The numbers that follow are not calculations or measurements: all are machine-learned estimates of what the specified method would give. Some random noise has been added.

ML-HSE06 | the vacancy-centred SbV cluster in Si (Fd-3m) after capturing a single Ni interstitial | neutral-interstitial binding energy | about 3.0 eV
ML-HSE06 puts the pair binding energy for substitutional vanadium on the In site immediately neighbouring a single F atom replacing As in In0.5Ga0.5As, with In and Ga in alternate (001) planes (the real alloy is mostly random) (remark: all defects neutral) at 0.53 eV.
Here the interstitial trapping energy (energy before capture minus energy after, neutral charge states throughout) for Ge (Fd-3m) containing Co at an interstitial site attached to the vacancy-dopant cluster Sb3V is given by ML-HSE06 as 2.6 eV.
This section concerns the Sr(111)-on-W2B(101) (CuAl2 structure) interface carrying B at a coverage of 1.62 ML (remark: this method has passed no lab check, and failed one on pairs that react), whose interfacial work of separation (both surfaces relaxed, impurity retained by the one that binds it more strongly) in ML-r2SCAN+rVV10 is about 2.86 J/m2.
In the ML-HSE06 description of a complex of the F_O substitutional defect and one Sr atom in place of a host Ge atom at nearest-neighbour separation in GeO2 (P3121) (remark: all defects neutral), the pair binding energy is 5.53 eV.
Density functional theory with ML-r2SCAN puts the work of adhesion (energy per area to part the interface into relaxed surfaces, leaving the impurity where the energy is lower) for OsO2(110) (rutile structure) coated with Ir(111), with Cl at 3.3 atoms per nm² at the boundary (remark: not checked against measurements) at about 0.4 J/m².
The ML-HSE06 value of the pairing energy (isolated neutral defects minus neutral pair, positive if bound) for the first-neighbour pair formed by N at a site normally held by O and the N-on-O substitution in litharge-type SnO is -0.15 eV.
With exchange and correlation described by ML-r2SCAN, the interfacial segregation energy (energy at the preferred interface site, taking the semiconductor interior as zero) for a single Li interstitial at the plane of contact between Ir2Si (Co2Si type) and SiGe(001) (remark: an idealized interface) is -0.7 eV.
The entry for the V3Ge/SiGe(110) interface with the Hf_i defect (remark: an idealized interface) records the ML-r2SCAN interfacial dopant segregation energy as -2.6 eV.
